monoclinic Nb2O5(100) covered by tetragonal CuAl2(211) was studied in ML-r²SCAN+rVV10, where its interface dipole (ID) equals -0.5 eV. rhombohedral RbTmO2(10-14) covered by orthorhombic Co2Si(101) was studied in ML-r²SCAN+rVV10, where its interface dipole (ID) equals 3.4 eV. tetragonal CuAlS2(110) covered by tetragonal Ag2BaGeS4(100) was studied in ML-r²SCAN+rVV10, where its interface dipole (ID) equals -0.5 eV. TiO2(101) [P42/mnm] covered by trigonal MgI2(0001) was studied in ML-r²SCAN+rVV10, where its interface dipole (ID) equals -0.1 eV. Within ML-r²SCAN+rVV10, tetragonal Ba3SiO5(001) covered by orthorhombic YAlO3(100) is found to have an interface dipole (ID) of 2.7 eV. orthorhombic SrN6(001) covered by hexagonal Be(0001), lattice match 4 was studied in ML-r²SCAN+rVV10, where its interface dipole (ID) equals 0.6 eV. Within ML-r²SCAN+rVV10, cubic InP(110) covered by delafossite PtCoO2(0001) is found to have an interface dipole (ID) of 0.7 eV. C2/m NbSb2(20-1) on Fm-3m BaF2(111) was studied in ML-r²SCAN+rVV10, where its interface dipole (ID) equals 1.1 eV.